crystal & space group & functional & C$_{11}$ [GPa] \\
\hline
HfIrAs & P-62m & ML-r²SCAN & 300 \\
C$_{6}$Ga$_{5}$P$_{5}$Ta$_{4}$Zr$_{20}$ & P$\bar{6}$m2, no. 187 & ML-r²SCAN & 286 \\
AcCo$_{3}$Cr$_{4}$S$_{12}$ & Im$\bar{3}$, no. 204 & ML-r2SCAN+U & 175 \\
M'-O$_{4}$TaTb & - & ML-r²SCAN & 277 \\